We used a machine-learned model to estimate what the named method would give for every value below; these are not calculations or measurements. Some random noise has been added.

Within the estimated HSE06 approximation, the defect-pair binding energy (all species neutral, positive for attraction) for a single C atom replacing S as a nearest neighbour of substitutional P on the S site in zinc-blende ZnS takes the value 1.1 eV.
In estimated HSE06, the binding energy (cost of moving the two defects far apart, all species neutral) associated with ZrSiO4 (I41/amd) in which a vacancy on the Si sublattice has captured interstitial H is about 6.1 eV.
The table lists the estimated HSE06 binding energy (cost of moving the two defects far apart, all species neutral) for the first-neighbour pair formed by an extra Zn atom between lattice sites and P at a site normally held by O in rock-salt MgO as 6.4 eV.
The estimated HSE06 result for the neutral-pair binding energy (positive when the pair is more stable than its separate neutral parts) of a vacancy left by a missing O atom and Br at a site normally held by O side by side in quartz-type GeO2 is 1.04 eV.
As for one P atom in place of a host N atom adjacent to one O atom in place of a host N atom in β-Si3N4 (remark: all defects neutral), the pairwise binding energy with estimated HSE06 comes out at about 0.8 eV.
With estimated HSE06, the pair stabilization energy (energy saved by combining two neutral defects into a neutral complex) for the Se-on-O substitution as a nearest neighbour of Zn substituting for Si in SiO2 (P3221) is about 3.5 eV.
Using estimated HSE06, we find that the complex binding energy (sum of the two neutral formation energies minus that of the neutral pair) for P at a site normally held by Ga paired with the Se-on-O substitution at nearest-neighbour distance in β-Ga2O3 is -0.66 eV.
Checked the estimated HSE06 neutral binding energy (referenced to the two isolated neutral defects, positive if pairing is favoured) for the Al_Sc substitutional defect and the B_i defect in adjacent positions in the Sc2O3 lattice and got 0.75 eV.
Going by estimated HSE06, the pair binding strength (energy by which the neutral pair lies below its separate neutral constituents) for substitutional Mn on the Cu site next to a single Cl interstitial in Cu2O should be about 2.4 eV.
